Machine-learning estimates for known or invented materials

ML-HSE run on MnNb4IrSe12 (P-1) finished: estimated electronic band gap = 0.0 eV
ML-r²SCAN+rVV10 run on RbN3(100) (I4/mcm)/SrV2O6(001) (Pnma) interface, lattice match 2 (remark: this method failed a lab check) finished: work per unit area to separate the interface into two free surfaces = 0.6 J/m^2
ML-r²SCAN+rVV10 run on bilayer TiTe5 (remark: this method failed a lab check) finished: energy per unit area required to separate the layers = 0.29 J/m^2
ML-r²SCAN run on Sr3Rh3Zn (Cmcm) finished: estimated electronic band gap = 0.0 eV